Provenance: each value below was estimated by a machine-learned model emulating the named method, and none was calculated or measured. Some random noise has been added.

Property: Eb for neutral pair from neutral constituents (isolated defects minus complex); system: interstitial Na neighboring a Ti-for-Ga substitution (Na_{i}–Ti_{Ga}) in beta-Ga2O3; ML-predicted HSE06 value: 0.88 eV.
For reference, the ML-predicted HSE06 binding energy Eb (energy released on pairing) for neutral defects for a complex of a bismuth-for-silicon substitution and a tin-for-silicon substitution in 4H-SiC (P63mc, #186) is 0.8 eV.
The ML-predicted HSE06 binding energy (positive if they attract) (between neutral defects) for a Cr interstitial next to a vanadium interstitial in zinc-blende CdTe is 4.33 eV.
The predicted defect-pair binding energy for the Se-on-S substitution as a nearest neighbour of the Ni adatom in WS₂ monolayer (remark: all defects neutral), using ML-predicted HSE06, is 0.7 eV.
Method: ML-predicted HSE06; property: binding energy (positive if they attract) (between neutral defects); structure: a vacancy of C next to Mn on C's site in C (Fd-3m); value: 4.4 eV.
What does ML-predicted HSE06 give for the pairing energy (energy cost of separating the pair) for neutral defects of a defect pair of carbon replacing silicon and tantalum replacing silicon in β-Si₃N₄ (P6₃/m, No. 176)? about 1.13 eV.
If ML-predicted HSE06 is used for a vacancy of Al next to Ni on Al's site in α-Al2O3 (R-3c), the resulting binding energy of the complex (neutral pair from neutral constituents, > 0 is attractive) is 1.7 eV.
Evaluating the complex binding energy for neutral pair from neutral constituents (positive if bound) for Cl on O's site next to Ga on Cu's site in Cu2O (Pn-3m) with ML-predicted HSE06 gives 1.0 eV.
